At the ML-HSE06+D3 level, NaCr<sub>2</sub>HgSb<sub>4</sub>Te<sub>11</sub> in P-6 shows an estimated energy gap of 0.44 eV.
At the ML-r2SCAN meta-GGA level, the (023) surface of Zr3AlN in Cmcm shows a surface energy γ of 1.98 J/m2.
At the ML-r2SCAN+rVV10 with HSE06 band edges level, monolayer MoSSe (S side down) on IrO2(110) (remark: this method failed a lab check) shows an n-type Schottky barrier of 1.15 eV.
According to ML-r2SCAN+rVV10 with HSE06 band edges, SrZn<sub>2</sub>P<sub>2</sub>(0001)/Bi<sub>2</sub>Te<sub>2</sub>Se(0001) has a valence band step from Bi<sub>2</sub>Te<sub>2</sub>Se to SrZn<sub>2</sub>P<sub>2</sub> of 0.74 eV.
At the ML-r2SCAN with HSE06's shift level, amorphous B<sub>0.72</sub>Si<sub>0.28</sub>O<sub>1.234</sub>N<sub>0.271</sub> (remark: a learned potential made the glass; this method failed a lab check) shows an estimated Tauc band gap of 5.68 eV.
At the ML-r2SCAN+rVV10 level, K(110)/CdF<sub>2</sub>(110) (remark: this method failed a lab check) shows an ideal work of separation (W<sub>sep</sub>) of 1.37 J/m2.
According to ML-r2SCAN meta-GGA, Ta<sub>4</sub>GeMoC<sub>2</sub>Se in P1 has an E<sub>form</sub> of -0.53 eV atom⁻¹.
At the ML-r2SCAN+rVV10 level, amorphous 47.9SiO<sub>2</sub>-19.8In<sub>2</sub>O<sub>3</sub>-32.3MgO (mol%) (remark: a learned potential made the glass) shows an energy of formation from the elements of -2.58 eV atom⁻¹.